Values estimated by a neural network (not first-principles results):

Ag2P2S6 (Immm), (101) surface by ML-r2SCAN => E_surf 0.1 J/m^2
melt-quenched amorphous GaGeSe (atomic ratio Ga:Ge:Se = 7:22:71) by ML-r²SCAN+D3 (remark: a learned potential made the glass) => ΔE_f -0.2 eV/atom